1. Ca₃YSe₄ (#65): ML-r2SCAN+rVV10 plasma frequency 3.49 eV
2. Y₂Mn₃Co₃ (#2): ML-r2SCAN meta-GGA plasma frequency 1.80 eV